ML-r2SCAN with HSE06's shift gives amorphous Si68Ti19B10Zr3 oxide (remark: a learned potential made the glass; this method failed a lab check) a predicted Tauc gap of 4.9 eV.